Crystal & Theory & Remark & Work of separation W_sep [J m⁻²] \\
\hline
C2/c LuNbO4(010) on Fm-3m TaN(100) & ML-r2SCAN+rVV10 & this method failed a lab check & 1.7 \\
SrMg(100) (Pm3̄m) grown on CaTiO₃(010) (Pnma) & ML-r2SCAN+rVV10 & this method failed a lab check & 2.2 \\
HfZrO₄(001) (P2₁) [ferroelectric hafnia (100)] grown on GdGaO₃(100) (Pnma) & ML-r2SCAN+rVV10 & this method failed a lab check & 2.6 \\
CsBr(110) (Pm3̄m) grown on InSe(0001) (R3m) & ML-r2SCAN+rVV10 & this method failed a lab check & 0.2 \\
Fm-3m CaF2(111) on Pnma PbBr2(001) & ML-r2SCAN+rVV10 & this method failed a lab check & 0.3 \\
LaPt₂(100) (Fd3̄m) grown on MgPSe₃(0001) (R3̄) & ML-r2SCAN+rVV10 & this method failed a lab check & 2.0 \\
RbYS₂(0001) (R3̄m) grown on Co(0001) (P6₃/mmc) & ML-r2SCAN+rVV10 & this method failed a lab check & 0.4 \\
AlTi₄N₃(0001) (P6₃/mmc) grown on Sr₂ZnN₂(110) (I4/mmm) & ML-r2SCAN+rVV10 & this method failed a lab check & 2.9 \\
Au(111) (Fm3̄m) grown on PaAs(100) (Fm3̄m) & ML-r2SCAN+rVV10 & this method failed a lab check & 2.2 \\
Nb₂Se(001) (C2/m) grown on SnO₂(110) (P4₂/mnm) & ML-r2SCAN+rVV10 & this method failed a lab check & 1.3 \\
Ca₂Ge(100) (Pnma) grown on GaP(110) (F4̄3m) & ML-r2SCAN+rVV10 & this method failed a lab check & 1.3 \\
Mo₅Si₃(101) (I4/mcm) grown on La₂O₃(0001) (P3̄m1) & ML-r2SCAN+rVV10 & this method failed a lab check & 1.7 \\